1. Sc4InSnN2 in P-6m2: ML-r2SCAN hyperbolic spectral bandwidth Δ(ħω) 0.000 eV
2. Zn21Ag14Ir9Pt6 in P321: ML-PBEsol net spin moment 0.000 μB/atom
3. Sc3BiO6 in P-31c, at 300 K: ML-r2SCAN phononic part of the thermal conductivity 2.82 W/m-K
4. C3H12Ga2N2S7 in P-1: ML-r²SCAN+rVV10 conduction-band density-of-states effective mass 3.9 m_0